Estimated by a model fitted to DFT

crystal & space group & system & functional & remark & result \\
\hline
wurtzite AlN & - & complex of C on the Al site and W replacing an Al atom & ML-HSE06 & shallow levels aren't counted & -3/-4 thermodynamic level (from VBM) 5.39 eV \\
HfZrO4 & Pc & substitutional As on the O site with the Zr monovacancy as its nearest neighbour, an ordered alloy & surrogate HSE06 & shallow levels aren't counted & ε(+1/-1) referenced to the valence band edge 2.67 eV \\
zinc-blende GaAs & - & Re_Ga-Sn_Ga complex & ML-estimated HSE06 & shallow levels aren't counted & transition level above valence band (+2/+1) 0.36 eV \\
rutile TiO2 & - & B_Ti-N_O complex & ML-predicted HSE06 & shallow levels aren't counted & ε(+6/+4) above the valence band maximum 0.68 eV \\
cubic InP & F-43m & As substituting for In with Ga substituting for P as its nearest neighbour & ML-predicted HSE06 & shallow levels aren't counted & transition level above valence band (0/-1) 1.34 eV \\
wurtzite GaN & - & nearest-neighbour pair of an extra F atom between lattice sites and Hf occupying one Ga site & ML-HSE06 & shallow levels aren't counted & +1/0 ionization level above the VBM 0.23 eV \\
HfO2 & Pca21 & lutetium replacing a hafnium atom beside fluorine replacing an oxygen atom & ML-HSE06 & shallow levels aren't counted & 0/-2 level, VBM-referenced 5.62 eV \\
CaF2 & Fm-3m & Cd on Ca's site next to interstitial Na & ML-predicted HSE06 & shallow levels aren't counted & transition level above valence band (+1/-1) 7.77 eV \\
4H-SiC & - & 1NN complex of a single N atom replacing C with Be occupying one C site & estimated HSE06 & shallow levels aren't counted & +1/0 level relative to the VBM 0.5 eV \\
bixbyite indium oxide & - & complex formed by molybdenum substituting for indium and a vanadium interstitial & ML-estimated HSE06 & shallow levels aren't counted & (+3/+2) CTL above the VBM 1.71 eV \\
α-quartz SiO2 & - & complex of a F atom occupying an O site and Na on the Si site & ML-predicted HSE06 & shallow levels aren't counted & +2/+1 level, VBM-referenced 0.39 eV \\
orthorhombic Si2N2O & - & complex of the O-on-N substitution and substitutional La on the Si site at nearest-neighbour separation & ML-estimated HSE06 & shallow levels aren't counted & thermodynamic +1/0 level above the valence band 0.67 eV \\
A-type La2O3 & - & Cl atom at an interstitial site paired with a Cu_i interstitial & estimated HSE06 & shallow levels aren't counted & thermodynamic charge transition level (0/-2) from the valence band 4.65 eV \\
β-Si3N4 & - & Fe replacing a Si atom paired with Sc replacing a Si atom & estimated HSE06 & shallow levels aren't counted & transition level above valence band (0/-1) 0.94 eV \\
monoclinic Ga2O3 & - & complex of Na substituting for Ga and Sn at a Ga site & ML-predicted HSE06 & shallow levels aren't counted & thermodynamic charge transition level (+2/+1) from the valence band 0.38 eV \\
molybdenite (MoS2) & P63/mmc & substitutional Ge on the Mo site and substitutional Hf on the Mo site on neighbouring sites & ML-estimated HSE06 & shallow levels aren't counted & location of ε(0/-1) above the valence band edge 0.04 eV \\
zinc-blende GaSb & F-43m & complex of Be at a Ga site and Cu at a Ga site & ML-predicted HSE06 & shallow levels aren't counted & -2/-3 level, VBM-referenced 0.5 eV \\
tetragonal SrTiO3 & - & single Cu interstitial next to the Sr monovacancy & ML-estimated HSE06 & shallow levels aren't counted & ε(+1/0) − E_V 0.82 eV \\
cubic diamond (C) & - & Ag_C substitutional defect and Sn at a site normally held by C on neighbouring sites & ML-HSE06 & shallow levels aren't counted & transition level above valence band (+1/0) 1.29 eV \\
α-Al2O3 & - & nearest-neighbour configuration of the O interstitial and a single C atom replacing O & ML-predicted HSE06 & shallow levels aren't counted & +2/+1 thermodynamic level (from VBM) 3.01 eV \\
Si & - & vanadium interstitial defect paired with a manganese interstitial defect & ML-estimated HSE06 & shallow levels aren't counted & E(2+/+) - E$_{VBM}$ 0.49 eV \\
cuprite Cu2O & - & substitutional Br on the O sublattice next to a Br_O substitution & estimated HSE06 & shallow levels aren't counted & location of ε(0/-2) above the valence band edge 1.54 eV \\
BN & F-43m & Cd on B's site next to Re on B's site & ML-estimated HSE06 & shallow levels aren't counted & ε(-1/-2) referenced to the valence band edge 5.59 eV \\
rock-salt MgO & - & In on Mg's site next to a vacancy of O & ML-HSE06 & shallow levels aren't counted & +3/+2 charge-state transition energy above the VBM 1.79 eV \\